Estimated by a model fitted to DFT

formula, theory, remark, work of separation [J m-2]
CoSi(110) on HfSiO₄(100), ML-r²SCAN+rVV10, this method failed a lab check: work of separation, 1
Ti(0001) deposited on LaAlO₃(10−10), ML-r²SCAN+rVV10, this method failed a lab check: a work of adhesion's change between two substrates, 2.2